Estimates for ideal, clean interfaces

orthorhombic YGe$_{3}$(021) grown on bcc Mo(111)
functional: ML-estimated r2SCAN+rVV10
work of separation W$_{sep}$: 3.6 J m⁻²

orthorhombic NbB(010) grown on cubic Ir(111)
functional: ML-estimated r2SCAN+rVV10
work of separation W$_{sep}$: 5.8 J m⁻²

hexagonal AuSn(0001) grown on rhombohedral RbSmO$_{2}$(10$\bar{1}$4)
functional: ML-estimated r2SCAN+rVV10
remark: this method failed a lab check: work of separation
work of separation W$_{sep}$: 1 J m⁻²

tetragonal HfSiS(001) grown on tetragonal W$_{2}$B(211)
functional: ML-estimated r2SCAN+rVV10
work of separation W$_{sep}$: 1.8 J m⁻²

rhombohedral Sb(0001) grown on fcc Al(100)
functional: ML-estimated r2SCAN+rVV10
work of separation W$_{sep}$: 0.7 J m⁻²

cubic SrHg(100) grown on monoclinic Zn$_{2}$V$_{2}$O$_{7}$(021)
functional: ML-estimated r2SCAN+rVV10
remark: this method failed a lab check: work of separation
work of separation W$_{sep}$: 2.3 J m⁻²

hexagonal Pd$_{2}$Si(0001) grown on tetragonal CuGaSe$_{2}$(101)
functional: ML-estimated r2SCAN+rVV10
remark: this method failed a lab check: work of separation
work of separation W$_{sep}$: 1.3 J m⁻²

α-B$_{6}$O(10$\bar{1}$1) grown on tetragonal MgF$_{2}$(101)
functional: ML-estimated r2SCAN+rVV10
work of separation W$_{sep}$: 1.8 J m⁻²